A fitted model's guesses for known or invented materials (not calculations)

With ML-r2SCAN+U, we obtain for monoclinic V₄Mn₂Ra₃O₁₄F₂ (space group C2/m) (300 K) a lattice thermal conductivity of 1.37 W/(m K).
Calculations on hexagonal Mo₃HfMgO₁₂ (space group P6₃/m) (300 K) with ML-r²SCAN yield a lattice thermal conductivity of 1.14 W/(m K).
Calculations on tetragonal silver diphosphide (space group P4₃2₁2) (300 K) with ML-r²SCAN yield a lattice thermal conductivity of 1.32 W/(m K).
Calculations on Cs2TiF6 (space group P42/mnm) (at 300 K) with ML-r²SCAN yield a lattice thermal conductivity of 0.64 W/(m K).
With ML-r2SCAN+rVV10, we obtain for monoclinic SnHgAg₂Te₃S (space group Cm) (300 K) a lattice thermal conductivity of 0.44 W/(m K).
Calculations on Ba3Sn2S7 (space group P42/mnm) (at 300 K) with ML-r2SCAN+rVV10 yield a lattice thermal conductivity of 0.72 W/(m K).
With ML-r2SCAN+rVV10, we obtain for triclinic ZnCaSrCs₄Sb₂As₆ (space group P1̄) (300 K) a lattice thermal conductivity of 0.58 W/(m K).
With ML-r²SCAN, we obtain for triclinic Ga₈Sc₈Te₃S₂₁ (space group P1̄) (300 K) a lattice thermal conductivity of 3.54 W/(m K).
Calculations on monoclinic Eu₂CN₂Br₂ (space group C2/m) (300 K) with ML-r²SCAN yield a lattice thermal conductivity of 2.84 W/(m K).
Calculations on Ca2FeH6 (space group Fm-3m) (at 300 K) with ML-r²SCAN yield a lattice thermal conductivity of 26.2 W/(m K).
With ML-r²SCAN, we obtain for tetragonal RuK₂F₆ (space group P4₂/mnm) (300 K) a lattice thermal conductivity of 1.16 W/(m K).
Calculations on rhombohedral CaK₄Cl₆ (space group R3̄c) (300 K) with ML-r2SCAN+rVV10 yield a lattice thermal conductivity of 0.73 W/(m K).
With ML-r2SCAN+rVV10, we obtain for rhombohedral Ga₂CaI₆ (space group R3) (300 K) a lattice thermal conductivity of 0.48 W/(m K).
With ML-r²SCAN, we obtain for monoclinic In₃GdO₆ (space group P2₁/c) (300 K) a lattice thermal conductivity of 2.98 W/(m K).
With ML-r2SCAN+rVV10, we obtain for tetragonal ZnCu₂GeTe₄ (space group I4̄) (300 K) a lattice thermal conductivity of 9.9 W/(m K).
With ML-r2SCAN+rVV10, we obtain for monoclinic AgYCaSe₃ (space group P2₁/m) (300 K) a lattice thermal conductivity of 1.26 W/(m K).
With ML-r²SCAN, we obtain for orthorhombic DyNa₃O₃ (space group Cmc2₁) (300 K) a lattice thermal conductivity of 3.52 W/(m K).
With ML-r²SCAN, we obtain for orthorhombic ordered Sr₀.₇₅Ba₀.₂₅O (space group Cmmm) (300 K) a lattice thermal conductivity of 4.3 W/(m K).
Calculations on cubic CrLiK₂F₆ (space group Fm3̄m) (300 K) with ML-r2SCAN+U yield a lattice thermal conductivity of 2.28 W/(m K).
Calculations on AlIn3Te6 (space group Cm) (at 300 K) with ML-r2SCAN+rVV10 yield a lattice thermal conductivity of 1.06 W/(m K).
Calculations on triclinic RuScSr₂O₆ (space group P1̄) (300 K) with ML-r²SCAN yield a lattice thermal conductivity of 3.08 W/(m K).
With ML-r²SCAN, we obtain for monoclinic AgK₂P (space group P2₁/c) (300 K) a lattice thermal conductivity of 1.32 W/(m K).
Calculations on tetragonal TiZrBa₃O₇ (space group P4̄) (300 K) with ML-r2SCAN+rVV10 yield a lattice thermal conductivity of 2.77 W/(m K).
Calculations on rhombohedral YSbSe₃ (space group R3m) (300 K) with ML-r2SCAN+rVV10 yield a lattice thermal conductivity of 2.51 W/(m K).
Calculations on monoclinic In₂HgTe₄ (space group C2/c) (300 K) with ML-r2SCAN+rVV10 yield a lattice thermal conductivity of 0.96 W/(m K).
Calculations on orthorhombic NaF₂ (space group Pbcn) (300 K) with ML-r2SCAN+rVV10 yield a lattice thermal conductivity of 2.48 W/(m K).
Calculations on Cd2Sn2AsP3 (space group C2) (at 300 K) with ML-r²SCAN yield a lattice thermal conductivity of 12.5 W/(m K).
With ML-r²SCAN, we obtain for monoclinic CdCu₂SiTe₃S (space group Cm) (300 K) a lattice thermal conductivity of 3.60 W/(m K).
Calculations on BeSnSb2 (space group I-42d) (at 300 K) with ML-r2SCAN+rVV10 yield a lattice thermal conductivity of 20.5 W/(m K).
Calculations on tetragonal copper zinc germanium selenide (space group I4̄2m) (300 K) with ML-r²SCAN yield a lattice thermal conductivity of 6.9 W/(m K).
Calculations on cubic LaRhSe (space group P2₁3) (300 K) with ML-r²SCAN yield a lattice thermal conductivity of 1.81 W/(m K).
Calculations on SnSiAs2 (space group P-4m2) (at 300 K) with ML-r2SCAN+rVV10 yield a lattice thermal conductivity of 16.8 W/(m K).